Surrogate-model predictions

ML-estimated r²SCAN+rVV10 run on perovskite Ti3AlC(110) deposited on cubic TiPtSn(110) (remark: this method failed a lab check: work of separation) finished: work per unit area to separate the interface into two free surfaces = 3.86 J/m²
ML-estimated r²SCAN+rVV10 run on cubic Mo3Ga(100) deposited on MAX-phase Zr2InN(10-10) finished: work per unit area to separate the interface into two free surfaces = 2.7 J/m²
ML-estimated r²SCAN+rVV10 run on cubic Nb3Ge(111) deposited on tetragonal PdHg(110) finished: work per unit area to separate the interface into two free surfaces = 2.82 J/m²
ML-estimated r²SCAN+rVV10 run on interface between CuPd(110) and ζ-Fe2N-structured V2C(111) (remark: this method has passed no lab check, and failed one on pairs that react) finished: reversible work per unit area to separate the interface into two free surfaces = 3.54 J/m²
ML-estimated r²SCAN+rVV10 run on monoclinic Ir4Si5(001) deposited on tetragonal CdGeAs2(100) (remark: this method failed a lab check: work of separation) finished: work per unit area to separate the interface into two free surfaces = 2 J/m²
ML-estimated r²SCAN+rVV10 run on hexagonal CuS(0001) deposited on tetragonal FeNi(101) finished: work per unit area to separate the interface into two free surfaces = 2.78 J/m²
ML-estimated r²SCAN+rVV10 run on cubic FeNi3(111) deposited on hexagonal perovskite Ba5Nb4O15(0001) (remark: this method failed a lab check: work of separation) finished: work per unit area to separate the interface into two free surfaces = 0.67 J/m²
ML-estimated r²SCAN+rVV10 run on I4/m Ta4N5(100) on F-43m ScAuSn(110) (remark: this method failed a lab check: work of separation) finished: work per unit area to separate the interface into two free surfaces = 2.16 J/m²